Neural-network predictions for known or invented materials (not first-principles results):

ML-r2SCAN+rVV10 run on Al(NH2SO3)3·2H2O [P-1] finished: ΔEf = -1.18 eV/atom